A fitted model's guesses for materials that may not exist.

With ML-DFT (r2SCAN), we obtain for NTi2 in Pnma (remark: without LO-TO splitting) a top zone-centre optical mode of 618 cm⁻¹.

Calculations on Tl2SrO4 in Pnma with ML-HSEsol yield a predicted E_g of 1.38 eV.

Calculations on Ga8O16Zr3 in P-3m1 with ML-DFT (r2SCAN) yield a predicted E_g of 2.21 eV.

Calculations on amorphous Fe52Co17B19Ta12 with ML-DFT (r2SCAN) (remark: a learned potential made the glass) yield a density of 9.37 g/cm³.

With ML-r2SCAN with HSE06 band edges, we obtain for ScGa on CdSe(0001) (remark: this method failed a lab check) a Schottky barrier to the conduction band of -0.60 eV.

With ML-hybrid DFT (HSE06), we obtain for the (11-1) Cu3Ga3Ni6O9Ru2S surface in Cc (from the bulk band edges) an E_vac − E_VBM of 5.29 eV.

With ML-DFT (r2SCAN), we obtain for amorphous SiO2/HfO2 with an oxide layer of 75% Pm and 25% Ti (remark: a learned potential made the glass; this method failed a lab check; the HfO2 is largely crystalline) a ΔVt of -0.407 V.

Calculations on RhPtPd in P3m1 with ML-DFT (r2SCAN) yield a bulk modulus B_0 of 238 GPa.

Calculations on Mg14NiO16Sr in Pmmm with ML-r2SCAN+U+rVV10 yield a modulus of rigidity of 116 GPa.

With an ML model of a dielectric-dependent hybrid+SOC, we obtain for Ba0.5Pb0.5HfO3/SrHfO3 on KNb0.75Sb0.25O3(001) (remark: this method failed a lab check) a conduction band offset (SrHfO3 relative to Ba0.5Pb0.5HfO3) of 1.52 eV.

Calculations on C12H18Cl4N4Zn in P-1 with ML-r2SCAN+rVV10 yield a predicted E_g of 3.23 eV.

Calculations on Au15PV48 in P1 with ML-DFT (r2SCAN) yield a bulk modulus B_0 of 160 GPa.

With ML-hybrid DFT (HSE06), we obtain for Ag vacancy in AgZnGaTe3 in Cm (remark: further charges may be stable) a (0/−) charge transition level above the VBM of 0.04 eV.

With ML-DFT (r2SCAN), we obtain for Al2Ge3Sr2 in C2/m a bulk modulus B_0 of 50.1 GPa.

Calculations on Ti(0001) on LaPO4(001) (monazite structure) with ML-r2SCAN+rVV10 (remark: this method failed a lab check) yield an ideal work of separation of 1.67 J m-2.

With an ML model of the study of a defect (r2SCAN+rVV10, against HSE06's band edges), we obtain for Li in an interstitial position in ordered Sn0.75Ge0.25Te in R3m (remark: further charges may be stable) an E_f(defect) at E_F = (E_V + E_C)/2 for the most favorable chemical potentials of 1.10 eV.

Calculations on the (110) surface of Pd2MnRh in Fm-3m with an ML model of the study of adsorption in HSE06 (starting from r2SCAN+rVV10's structures) yield an energy of adsorption of CO from the Heyd–Scuseria–Ernzerhof (HSE06) functional of -2.11 eV.

Calculations on a Mn-on-S antisite defect in Mg4MnSTe4 in I-4 with ML-hybrid DFT (HSE06) (remark: further charges may be stable) yield a (0/−) charge transition level above the VBM of 2.35 eV.

Calculations on CScSiY2 in Cmcm with ML-DFT (r2SCAN) yield a bulk modulus B_0 of 88 GPa.

Calculations on CaGeSb2 in Pna21 with ML-DFT (r2SCAN) yield a predicted E_g of 0.43 eV.

Calculations on ZrScNb2Fe2 in Cm with ML-DFT (r2SCAN) yield a bulk modulus B_0 of 117 GPa.

With ML-RPBE, we obtain for the (201) CeO8Th3 surface in C2/m a DFT-RPBE adsorption energy E_ads of O of 2.98 eV.

Calculations on amorphous Be0.7Zr0.3O1.3 on Ge with ML-r2SCAN with hybrid band edges (remark: a learned potential made the glass; this method failed a lab check) yield a CBO (Be0.7Zr0.3O1.3 minus Ge) of 2.98 eV.

With ML-r2SCAN with HSE06 band edges, we obtain for Se on Zn's site in ZnBe2Se3 in Cc (in the growth that favours it most) (remark: further charges may be stable) a defect formation enthalpy with the Fermi energy at midgap of 2.42 eV.